Estimates, from a fitted model

Columns: ML-estimated Debye temperature [kelvin]; ML-estimated Vickers hardness [gigapascals]; ML-estimated melting temperature [kelvin]
SrAl0.97Ga0.03Ge: 253 3.30 1400
TlMn2BaSb3: 185 1.89 1100
TlLiK3F7: 280 1.27 930
Mo0.97Zr0.03Si2: 748 12.3 2300
AuAgMnGeO4: 253 3.67 1200
Co2YB2C: 533 11.0 1900
CrSi0.8Ge0.2Te3 (space group R-3): 220 2.42 1000
Mo6AgO6: 371 8.4 1500
Ga2Mo3N: 376 7.6 1600
K2PdP: 200 1.54 990
NaAl0.98Ga0.02Ge: 277 2.48 1000
HgNa2F4: 253 1.04 850
Sn8Ni2Ce: 235 2.66 1000
orthorhombic TmSe2Ag (space group Pnma, no. 62): 197 1.48 1400
hexagonal Mn3.66Ge0.34 (space group P6_3/mmc, no. 194): 430 6.9 1500
Na3Tb3Zn2Se2S6: 259 2.16 1400
Au2Pd3Ge0.75Sn4.25: 195 3.00 900
FeLuSi: 318 8.8 1800
Cu4TbO8: 411 8.5 1300
AgCoSe: 211 1.52 1100
RuAl3Tb: 373 7.2 1700
Sn7Ni2Sr: 228 3.20 950
CuCdP: 269 2.65 1100
Sr2As2Al2OF2: 316 5.2 1500